A fitted model's guesses for known or invented materials

monoclinic SrZrSnO₅ (C2/c) was studied in ML-r2SCAN, where its static dielectric constant equals 21.9.

Within ML-r2SCAN and r2SCAN+rVV10, monoclinic Mg₆Al₂SnSe₁₃ (Cc) is found to have a static dielectric constant of 10.5.

rhombohedral CaCN₂ (R3̄m) was studied in ML-r2SCANh, where its static dielectric constant equals 7.4.

Within ML-r2SCAN, hexagonal LaInO₃ (P6₃/mmc) is found to have a static dielectric constant of 18.4.